Machine-learning estimates, not calculations

We ran estimated r2SCAN+rVV10 on I-42d CuInTe2(110) on Fm-3m BaF2(110) and found that its ideal work of separation is 0.51 J m-2.